Approximate values from a learned model for known or invented materials (not calculations)

Within ML-r²SCAN+rVV10 and r²SCAN, RbNd4Tl3Te8 (No. 4) is found to have a total infrared intensity of 2912 km/mol.